## tungsten mononitride/zinc oxide (000-1)
ML-r2SCAN with HSE06 band edges results
remark: this method failed a lab check
electron barrier: 0.62 eV

## amorphous Si0.9Y0.1O1.95 on monolayer WSe2
ML-r2SCAN with hybrid band edges results
remark: a learned potential made the glass; this method failed a lab check
electron barrier: 2.16 eV

## ZrBi/N-terminated diamond (001)
ML-r2SCAN with HSE06 band edges results
remark: this method failed a lab check
electron barrier: 3.39 eV

## In7GeIrO8 in F-43m, No. 216, F replacing O
ML-HSE06 results
remark: further charges may be stable
transition level above valence band (+1/0): 1.41 eV

## largely disordered Zr3Ca/amorphous zirconia interface
ML-r2SCAN results
remark: a learned potential made the glass
unrelaxed work of separation: 4.46 J/m²

## GdSi on GaN(0001)
ML-r2SCAN results
interface energy: 0.55 J/m²

## La2SrO4 in Pnma, No. 62, Sr vacancy migration, ion charge: 2, path: the easiest
ML-HSE06 on a learned potential's paths results
migration barrier: 0.79 eV

## V3Zn9Si4Rh16 in P4, No. 75
ML-r2SCAN results
plasma frequency: 2.34 eV

## lanthanum monotelluride/silicon (001), with S segregated at the interface
ML-r2SCAN with HSE06 band edges results
remark: this method failed a lab check
electron barrier: 0.42 eV

## Sc2ZnO4 spinel, Al replacing Zn
ML-HSE06 results
remark: further charges may be stable
transition level above valence band (+1/0): 4.89 eV

## Hf2GeSiO8 in C2/m
ML-r2SCAN results
mean linear thermal expansion at 300 K: 4.7 ppm/K

## AlLaLi2Se4 (100) in I-42m, No. 121
ML-r2SCAN results
ionization potential: 6.51 eV